Output of a DFT surrogate for real and hypothetical materials (not simulated directly).

With ML-r2SCAN meta-GGA, we obtain for Zr2Fe17BRu3 (R3) a Drude plasma frequency of 2.43 eV.

With ML-r2SCAN+rVV10, we obtain for Ba3Ca3Sb11Zn3 (#11) a Drude plasma frequency of 3.22 eV.

With ML-r2SCAN meta-GGA, we obtain for BaCuIn2 (Cmcm) a Drude plasma frequency of 3.89 eV.

Calculations on Ca2IrLi3O6 (#12) with ML-r2SCAN meta-GGA yield a Drude plasma frequency of 0.77 eV.

Calculations on Ca2Co4Ga3Ge (#115) with ML-r2SCAN meta-GGA yield a Drude plasma frequency of 2.36 eV.

Calculations on InNi2Ti (#4) with ML-r2SCAN meta-GGA yield a Drude plasma frequency of 2.46 eV.

With ML-r2SCAN meta-GGA, we obtain for BaCuIr2 (#160) a Drude plasma frequency of 3.99 eV.

With ML-r2SCAN meta-GGA, we obtain for Pd6Si3Ta2 (#189) a Drude plasma frequency of 2.63 eV.

With ML-r2SCAN meta-GGA, we obtain for AgRh8ScZn16 (#139) a Drude plasma frequency of 4.09 eV.

With ML-r2SCAN meta-GGA, we obtain for B4NiU (#139) a Drude plasma frequency of 1.78 eV.

Calculations on GaIn3Sr3 (#12) with ML-r2SCAN meta-GGA yield a Drude plasma frequency of 2.61 eV.

With ML-r2SCAN meta-GGA, we obtain for Co24CuMn6Pd (#11) a Drude plasma frequency of 4.71 eV.